Machine-learning estimates, not calculations

gallium(III) nitride, F(i)–Sn(Ga) center
functional: ML-predicted HSE06
association energy (> 0 is attractive) for EF = Ev + Eg/2: 0.62 eV

2H-MoS2 (space group P63/mmc), Re on Mo's site next to interstitial S
functional: ML-predicted HSE06
remark: shallow levels aren't counted
charge-state transition level (0/−) referenced to the VBM: 1.16 eV

rutile SnO2 (space group P42/mnm), Se on O's site next to Zr on Sn's site
functional: surrogate HSE06
remark: shallow levels aren't counted
charge-state transition level (5+/4+) referenced to the VBM: 0.19 eV

hexagonal La2O3 (space group P-3m1), vacancy of O next to interstitial Cu
functional: surrogate HSE06
remark: shallow levels aren't counted
charge-state transition level (+/−) referenced to the VBM: 4.67 eV

cadmium(II) telluride, diffusion of interstitial cobalt, singly positive
functional: ML-estimated r2SCAN
migration barrier: 0.42 eV

alpha-aluminium oxide (space group R-3c, #167), Ni(i)–W(Al) center
functional: ML-HSE06
remark: shallow levels aren't counted
charge-state transition level (5+/4+) referenced to the VBM: 1.61 eV

BeO (space group P63mc), Ge migration by the vacancy mechanism, wurtzite, on Be's site, paired with a vacancy of Be, charge -2
functional: ML-r2SCAN
migration barrier: 2.25 eV

HfZrO4 (space group Pc), B on Hf's site next to Zn on Zr's site, an ordered alloy
functional: ML-HSE06
association energy (> 0 is attractive) for neutral defects: 1.27 eV

2H-WSe2 (space group P63/mmc), Sc on W's site next to Ti on W's site
functional: estimated HSE06
remark: shallow levels aren't counted
charge-state transition level (−/2−) referenced to the VBM: 0.95 eV

germanium oxide (space group P42/mnm, #136), diffusion of interstitial bromine, rutile, singly negative
functional: ML-predicted r2SCAN
migration barrier: 0.4 eV

gallium(III) phosphide, Ti(Ga)–As(Ga) center
functional: ML-HSE06
remark: shallow levels aren't counted
charge-state transition level (3+/2+) referenced to the VBM: 0.3 eV

beta-trisilicon tetranitride, Lu(Si)–Hf(Si) center
functional: ML-HSE06
association energy (> 0 is attractive) for Hf(Si)⁰ + Lu(Si)⁻ → (Hf(Si)–Lu(Si))⁻: 0.03 eV

anatase TiO2 (space group I41/amd), Re on Ti's site next to interstitial Na
functional: ML-predicted HSE06
association energy (> 0 is attractive) for neutral defects: 0 eV

gallium(III) antimonide, Mn(Ga)–Cl(Sb) center
functional: estimated HSE06
association energy (> 0 is attractive) for Cl(Sb)⁺ + Mn(Ga)⁻ → (Cl(Sb)–Mn(Ga))⁰: 0.91 eV

baddeleyite-type hafnium dioxide, interstitial vanadium atom complexed with a vacant oxygen site
functional: ML-estimated HSE06
remark: shallow levels aren't counted
charge-state transition level (+/0) referenced to the VBM: 4.11 eV

zinc(II) oxide, Ti(Zn)–Sn(Zn) center
functional: ML-predicted HSE06
remark: shallow levels aren't counted
charge-state transition level (4+/2+) under the CBM: 1.06 eV